Compound & Symmetry & Theory & Predicted band gap [eV] \\
\hline
Rb3LuP2 & Ibam & ML-r2SCAN+rVV10 & 1.14 \\